Estimates from a network trained on simulations (not calculations)

Compound  Symmetry  Theory  Remark  Result
Y8Pd2Zn  C2/m  ML-DFT (r2SCAN)  -  unscreened plasma frequency 1.87 eV
amorphous Au53Al42Ge5 oxide  -  ML-r2SCAN+rVV10  a learned potential made the glass  E_form -1.91 eV atom⁻¹